Estimated by a model fitted to DFT

[ML-predicted r2SCAN+rVV10] Pm-3m TmAu(100) on Immm LiC(011) (remark: this method failed a lab check: work of separation): ideal work of separation = 1.34 J/m²